{"formula": "72.6SiO2-15.3Y2O3-12.1Sc2O3 glass (mol%)", "xc": "ML-HSE06", "remark": "a learned potential made the glass", "estimated energy gap including band tails [eV]": 5.75}
{"formula": "74.8Ga2O3-19.8TiO2-5.4La2O3 glass (mol%)", "xc": "ML-r²SCAN", "remark": "a learned potential made the glass", "estimated energy gap including band tails [eV]": 3.26}